# Surrogate-model predictions

We ran ML-r²SCAN+rVV10 on Pnma gadolinium aluminate (001) on top of Pnma calcium orthogermanate (010) and found that its shortest nearest-neighbour distance across the interface is 2.02 angstrom. We ran ML-r²SCAN+rVV10 on P63/mmc titanium (0001) on top of P-421m barium triselenide (100) and found that its shortest nearest-neighbour distance across the interface is 2.43 angstrom. When P63/mmc Ta2AlC (0001) on top of R3m molybdenum disulfide (0001) is calculated with ML-r²SCAN+rVV10, the shortest nearest-neighbour distance across the interface is 2.44 angstrom. We ran ML-r²SCAN+rVV10 on Im-3m iron (100) on top of Cmcm tin selenide (010) and found that its shortest nearest-neighbour distance across the interface is 2.50 angstrom. When P-6m2 TaN(10-10) on P21/c NdPO4(010) is calculated with ML-r²SCAN+rVV10, the shortest nearest-neighbour distance across the interface is 2.28 angstrom. We ran ML-r²SCAN+rVV10 on P63/mmc boron nitride (0001) on top of F-43m TaRuSb (110), fit 2 and found that its shortest nearest-neighbour distance across the interface is 2.63 angstrom. We ran ML-r²SCAN+rVV10 on Fm-3m holmium monosulfide (100) on top of R-3c gallium fluoride (10-11), fit 2 and found that its shortest nearest-neighbour distance across the interface is 2.07 angstrom. When Pmn21 tungsten ditelluride (001) on top of P4/mbm Hf3Si2 (100) is calculated with ML-r²SCAN+rVV10, the shortest nearest-neighbour distance across the interface is 2.74 angstrom. When P6/mmm ThNi2(0001) on Fm-3m Ir(111) is calculated with ML-r²SCAN+rVV10, the shortest nearest-neighbour distance across the interface is 2.46 angstrom. We ran ML-r²SCAN+rVV10 on Pnma PtSi(011) on P-3m1 NiTe2(0001) and found that its shortest nearest-neighbour distance across the interface is 2.55 angstrom. We ran ML-r²SCAN+rVV10 on Fm-3m holmium monosulfide (100) on top of I-42d copper indium telluride (001), fit 2 and found that its shortest nearest-neighbour distance across the interface is 3.00 angstrom. We ran ML-r²SCAN+rVV10 on Fddd BaAu2P4 (001) on top of P213 zirconium oxysulfide (110) and found that its shortest nearest-neighbour distance across the interface is 1.93 angstrom.